Compound & Space group & Case & Theory & Remark & Result \\
\hline
IrSc/a-HfSiO$_{4}$ & - & - & ML-DFT-r2SCAN & a learned potential made the glass; this method failed a lab check & EWF 3.9 eV \\
Zr6Bi2N & P-62m & - & ML-DFT-r2SCAN & - & estimated band gap 0.0 eV \\
Ga$_{2}$AsP (001) (P-4m2) [zincblende (100)] covered by silver (111) (Fm-3m), fit 4 & - & - & ML-r2SCAN+rVV10 & this method failed a lab check & W$_{sep}$ 1.3 J/m2 \\
β-(Al$_{x}$Ga$_{1-x}$)$_{2}$O$_{3}$ (x = 0.75)–β-(Al$_{x}$Ga$_{1-x}$)$_{2}$O$_{3}$ (x = 0.375) heterointerface (substrate: β-Al$_{1.5}$Ga$_{0.5}$O$_{3}$(010)) & - & - & an ML model of a dielectric-dependent hybrid with spin–orbit coupling & this method failed a lab check & hole barrier from β-Al$_{1.5}$Ga$_{0.5}$O$_{3}$ into β-Al$_{0.75}$Ga$_{1.25}$O$_{3}$ -0.2 eV \\
VNa$_{2}$RbO$_{4}$ & P2$_{1}$/m & - & ML-r2SCAN+U & without LO-TO splitting & ω$_{max}$(Γ) 886 cm-1 \\
HfGeAs & P4/nmm & (110) surface & ML-DFT-r2SCAN & - & surface energy per unit area 1.3 J/m2 \\
InCuAsO$_{3}$I & P-1 & N$_{O}$ & an ML model of the study of a defect (r2SCAN+rVV10, against HSE06's band edges, with one trapped carrier's self-interaction removed) & further charges may be stable & defect formation energy at mid-gap under the most favorable growth conditions 2.4 eV \\
rocksaline MoMgN$_{2}$ & - & - & ML-DFT-HSE06 & - & ΔH$_{f}$ -1.0 eV/atom \\
molybdenum disilicide (110)/1L MoSSe (Se side down) contact & - & - & ML-r2SCAN+rVV10 & - & unrelaxed W$_{sep}$ 0.8 J/m2 \\
amorphous Ge45As15S26Se14 & - & - & ML-DFT-r2SCAN & a learned potential made the glass & ε$_{s}$ 17 \\
film of erbium monosulfide on zinc selenide (110) & - & - & ML-r2SCAN with HSE06 band edges & this method failed a lab check; 4f levels left out & electron barrier height 0.6 eV \\
Be$_{15}$Co$_{8}$Sc$_{6}$ & Fm-3m & - & ML-DFT-r2SCAN & - & modulus of elasticity in shear 73 GPa \\